{"formula": "monoclinic C₇H₆FNS₄", "sg": "C2/c", "xc": "ML-r2SCAN+rVV10", "effective mass of holes [m0]": 6.0}
{"formula": "Al₀.₇₅Ga₀.₂₅As₀.₅₆₂₅Sb₀.₄₃₇₅/GaAsP (P fraction 0.5625) heterojunction on InP(110)", "xc": "ML-HSE06 with spin–orbit coupling", "remark": "this method failed a lab check", "barrier height for holes going from Al₀.₇₅Ga₀.₂₅As₀.₅₆₂₅Sb₀.₄₃₇₅ to GaAs₀.₄₃₇₅P₀.₅₆₂₅ [eV]": 0.02}
{"formula": "hexagonal Sc₆FeAs₂", "sg": "P6̄2m", "xc": "ML-r2SCAN", "plasma frequency ωp [eV]": 1.77}
{"formula": "HoTe(100) [Fm3̄m] grown on Ti₂AlN(0001) [P6₃/mmc]", "xc": "ML-r2SCAN+rVV10", "remark": "this method failed a lab check", "work of separation [J/m^2]": 2.30}
{"formula": "crystalline HfBeN2 on amorphous HfO2", "xc": "ML-r2SCAN", "remark": "a learned potential made the glass", "work of separation W_sep without relaxation [J/m^2]": 2.74}
{"formula": "Se solute in Cu at 900 K", "xc": "ML-r2SCAN", "free energy of solute segregation to grain boundaries [eV]": -0.78}
{"formula": "Fm-3m BaO(100) on P42/mnm MnF2(110)", "xc": "ML-r2SCAN+rVV10 with HSE06 band edges", "barrier height for holes going from BaO to MnF₂ [eV]": 1.80}
{"formula": "Pd solute in Ru at 400 K", "xc": "ML-r2SCAN", "free energy of solute segregation to grain boundaries [eV]": -0.39}